{"compound": "SrCuAs(11-20) contacted by MnSb(10-10)", "method": "ML-r²SCAN+rVV10 with HSE06 band edges", "remark": "this method failed a lab check", "electron injection barrier [eV]": 0.5}
{"compound": "NiTiAs4O12", "space_group": "C2", "method": "ML-r²SCAN+U", "hole mass [m_0]": 7}